Estimates from a network trained on simulations for real and hypothetical materials

At the ML-r2SCAN level, amorphous Sr96Fe4 oxide (remark: a learned potential made the glass) shows a static dielectric constant of 13.8.